A fitted model's guesses for possibly hypothetical materials (not simulated directly)

When non-crystalline (Sc2O3)0.379(SiO2)0.359(SrO)0.152(TiO2)0.11 is calculated with ML-HSE06 (remark: a learned potential made the glass), the predicted gap with tail states is 4.9 eV.

We ran ML-HSE06 on amorphous Si25As14S61 (remark: a learned potential made the glass) and found that its predicted gap without tail states is 3.3 eV.

We ran ML-HSE06 on non-crystalline (Sc2O3)0.416(SiO2)0.54(La2O3)0.044 (remark: a learned potential made the glass) and found that its predicted gap with tail states is 5.5 eV.

We ran ML-r2SCAN on amorphous Si50Ti42Zr8 oxide (remark: a learned potential made the glass) and found that its predicted gap with tail states is 3.2 eV.